{"compound": "Ga2HgSe3", "space_group": "C2/m, monoclinic", "method": "ML-r²SCAN", "VB1–VB2 splitting [eV]": 0.520}
{"compound": "GeCH2Br3", "space_group": "P21/c", "method": "ML-r²SCAN+rVV10", "VB1–VB2 splitting [eV]": 0.002}
{"compound": "Au3Tl2KS3", "space_group": "P1, triclinic", "method": "ML-r²SCAN+rVV10", "VB1–VB2 splitting [eV]": 0.442}
{"compound": "C18H14F4Cl2N2S2", "space_group": "Pm, monoclinic", "method": "ML-r²SCAN+rVV10", "VB1–VB2 splitting [eV]": 0.012}
{"compound": "MoCaO4", "space_group": "I4_1/amd, tetragonal", "method": "ML-r²SCAN", "VB1–VB2 splitting [eV]": 0.005}
{"compound": "BaSiSb2", "space_group": "C2/c", "method": "ML-r²SCAN+rVV10", "VB1–VB2 splitting [eV]": 0.021}
{"compound": "Sc3YC2S2", "space_group": "P3m1, trigonal", "method": "ML-r²SCAN", "VB1–VB2 splitting [eV]": 0.000}
{"compound": "C6H6ZnN10O2S", "space_group": "P-1, triclinic", "method": "ML-r²SCAN+rVV10", "VB1–VB2 splitting [eV]": 0.032}
{"compound": "WMg2CaO6", "space_group": "R3, rhombohedral", "method": "ML-r²SCAN", "VB1–VB2 splitting [eV]": 0.013}
{"compound": "AlYF6", "space_group": "R-3, rhombohedral", "method": "ML-r²SCAN", "VB1–VB2 splitting [eV]": 0.000}
{"compound": "LaAg3Se3", "space_group": "R-3", "method": "ML-r²SCAN", "VB1–VB2 splitting [eV]": 0.003}
{"compound": "PdKFrBr4", "space_group": "Pmmm, orthorhombic", "method": "ML-r²SCAN+rVV10", "VB1–VB2 splitting [eV]": 0.017}
{"compound": "C13Br13F2IN2", "space_group": "P-1", "method": "ML-r²SCAN+rVV10", "VB1–VB2 splitting [eV]": 0.049}
{"compound": "Na3Sb2InP6", "space_group": "C2/m, monoclinic", "method": "ML-r²SCAN", "VB1–VB2 splitting [eV]": 0.139}
{"compound": "BaAs2TeS8", "space_group": "R-3, rhombohedral", "method": "ML-r²SCAN", "VB1–VB2 splitting [eV]": 0.313}
{"compound": "SrTi(BO3)2", "space_group": "R-3", "method": "ML-r²SCAN", "VB1–VB2 splitting [eV]": 0.147}